A fitted model's guesses for real and hypothetical materials (not simulated directly):

crystal & symmetry & case & method & remark & result \\
\hline
Ti3ZrN4 & P6_3/mmc & - & ML-DFT-r2SCAN & - & formation energy -1.90 eV atom⁻¹ \\
LiZnAsO4 & P2_1/c & - & ML-DFT-r2SCAN & without LO-TO splitting & top zone-centre optical mode 903 1/cm \\
Li2ZnSnTe4 & I-4 & - & ML-r2SCAN+rVV10 & - & κL (avg., isotopically pure, 300 K, r2SCAN-BTE) 4.3 W/(m·K) \\
single-layer BiOCl contacted by TiC(100) & - & - & ML-r2SCAN+rVV10 with HSE06 band edges & this method failed a lab check & electron barrier height -0.08 eV \\
LiZnAlO3 & P-1 & - & ML-HSE06, on the structure from r2SCANh & - & high-frequency dielectric constant (HSE06) 2.91 \\
RuOs3Mn4Si2 & Amm2 & - & ML-DFT-r2SCAN & - & bulk modulus B0 214 GPa \\
Sc2Zn3GeAs2S11 & P-1 & - & ML-r2SCAN+rVV10 & - & predicted energy gap 1.85 eV \\
Ba5Ca15Zn8Sb4 & P4 & - & ML-DFT-r2SCAN & - & predicted energy gap 0.00 eV \\
Sc6Sn2CN & P4/mmm & - & ML-DFT-r2SCAN & - & formation energy -1.08 eV atom⁻¹ \\
Ru5Hf3 & P6_3/mcm & neutral Hf-site vacancy, Hf-rich conditions & ML-DFT-r2SCAN & - & formation enthalpy 4.16 eV \\
AuPb2 on diamond(110) & - & - & ML-r2SCAN with HSE06 band edges & this method failed a lab check & electron barrier height 3.90 eV \\
Rb3Ca2F7(001) slab & I4/mmm & - & ML-r2SCAN+rVV10 & - & surface energy per unit area 0.33 J m-2 \\
Na2LiZn4 & R-3m & - & ML-r2SCAN, from the Fermi surface & - & mean plasma energy ħω_p 5.47 eV \\
SI3Br4ClO3 & C2 & - & ML-r2SCAN+rVV10 & - & formation energy -0.24 eV atom⁻¹ \\
C8Cl9F8N4NiP & C2/c & - & ML-r2SCAN+rVV10 & - & G-modulus 6.0 GPa \\
NiSe (nickel monoselenide) & P4_2/mmc & (112) slab & ML-DFT-r2SCAN & - & surface energy per unit area 0.54 J m-2 \\
Mg2GeS4 & Cmcm & - & ML-DFT-r2SCAN & - & mh* 1.13 m_e \\
LaZn3Ge2 & C2/m & - & ML-r2SCAN, quasi-harmonic to first order & - & r²SCAN orientation-averaged coefficient of linear thermal expansion at room temperature 16.3 ppm/K \\
Hg2In4O2SeS4Cl2(01-1) slab & P1 & from the bulk band edges & ML-DFT-HSE06 & - & ionisation energy 7.27 eV \\
amorphous PTaOxNy (P:Ta = 62:38, O:N = 95:5) & - & - & ML-r2SCAN+rVV10 & a learned potential made the glass & mass density ρm 4.54 g/cm³ \\
La3P2Se & Immm & - & ML-r2SCAN+rVV10 & - & G-modulus 46.6 GPa \\
amorphous Co58Ag26W16 oxide & - & - & ML-r2SCAN+rVV10 & a learned potential made the glass & mass density ρm 6.69 g/cm³ \\
TlFe2Se2 & Cmcm & (110) surface & ML-DFT-r2SCAN & - & work function Φ 3.81 eV \\
non-crystalline As71Ge21S8 & - & - & ML-r2SCAN+rVV10 & a learned potential made the glass & energy of formation ΔEf 0.06 eV atom⁻¹ \\
CaZnP & C2/m & Ca migration by the vacancy mechanism, charge: 3, path: the easiest & ML-r2SCAN+rVV10 on a learned potential's paths & - & diffusion barrier 1.14 eV \\
BaPdCl4 & Pbcn & - & ML-r2SCAN+rVV10 & - & mh* 4.9 m_e \\
Fe3Pb & Fm-3m & - & ML-DFT-r2SCAN & - & predicted energy gap 0.00 eV \\
SbBSe2S & P2_1/c & - & ML-DFT-HSE06 & - & predicted energy gap 2.07 eV \\
CaAl4ON4 & Pbcn & - & ML-DFT-HSE06 & - & predicted energy gap 4.78 eV \\
Rb3SmV2O8 & P-3m1 & - & ML-DFT-r2SCAN & - & G-modulus 23.1 GPa \\
CaMg4Ge2Mo6Pt2 & P4_2/mnm & - & ML-DFT-r2SCAN & - & bare plasma frequency ωpl 2.79 eV \\
CoIn2Se4 & I-4 & - & ML-r2SCAN+rVV10 & - & formation energy -0.56 eV atom⁻¹ \\